Surrogate-model predictions

Al-vacancy-assisted migration of Al-site Ni in θ-alumina (C2/m) (q=-4) was studied in estimated DFT-r2SCAN, where its migration barrier equals 2.32 eV.

Within ML-estimated DFT-r2SCAN, diffusion of interstitial La in bixbyite scandium oxide (Ia-3) (q=+3) is found to have a migration barrier of 2.28 eV.